# A fitted model's guesses for known or invented materials (not simulated directly)

crystal, symmetry, theory, OH adsorption energy (r2SCAN) [eV]
(110) CdRh2Ti surface, Fm-3m, ML-r²SCAN, -1.27